crystal	symmetry	method	result
K2Al12Ge2Sb5As9	Cc	ML-r²SCAN+rVV10	zone-center wavenumber νLO of the highest longitudinal mode 396 cm^-1
Ag2BeSnSe4	C2/m	ML-r²SCAN+rVV10	energy spacing of the two uppermost valence bands 0.160 eV